Task: estimate the ML-r²SCAN result for tetragonal palladium sulfide [P42/mmc, tetragonal].
Answer: average linear thermal expansion coefficient at 300 K 4.7 ppm/°C